compound & space group & system & theory & remark & result \\
\hline
Cs2LaNp3O12 & R-3m & - & ML-HSE & - & estimated energy gap 2.6 eV \\
CaCrB4 & Pbam & (121) surface & ML-GGA-PBEsol & - & surface formation energy 2.5 J/m^2 \\
FeWO$_3$ & R$\bar{3}$, rhombohedral & (0001)-oriented surface, from the bulk band edges & ML-HSE & - & ionization energy 4.2 eV \\
Mo$_{11}$Pt$_4$ & P4$_2$/mnm, tetragonal & (310)-oriented surface & ML-r²SCAN & - & WF 4.4 eV \\
GaAs$_{1-x}$Sb$_x$ (x = 0.125)/In$_{0.1875}$Ga$_{0.8125}$As$_{0.5625}$P$_{0.4375}$ heterojunction on a (001) GaAs$_{0.875}$Sb$_{0.125}$ substrate & - & - & ML-HSE06 + spin-orbit coupling & this method failed a lab check & valence band offset (GaAs$_{0.875}$Sb$_{0.125}$ relative to In$_{0.1875}$Ga$_{0.8125}$As$_{0.5625}$P$_{0.4375}$) 0.3 eV \\
In$_{0.5}$Ga$_{0.5}$As$_{0.0625}$Sb$_{0.9375}$/Cd$_{0.375}$Mg$_{0.625}$S$_{0.0625}$Se$_{0.9375}$ heterojunction on a (001) InAs substrate & - & - & ML-HSE06 + spin-orbit coupling & this method failed a lab check & conduction band offset (Cd$_{0.375}$Mg$_{0.625}$S$_{0.0625}$Se$_{0.9375}$ relative to In$_{0.5}$Ga$_{0.5}$As$_{0.0625}$Sb$_{0.9375}$) 0.1 eV \\
trigonal PtSe$_2$(0001)/hexagonal K$_3$Sb(0001) stack & - & - & ML-r²SCAN+rVV10 & this method failed a lab check & separation work 0.5 J/m^2 \\
Sr$_2$MoP$_3$N$_6$O$_3$ & P2$_1$, monoclinic & (101)-oriented surface & ML-r²SCAN+D4 & - & surface formation energy 1.2 J/m^2 \\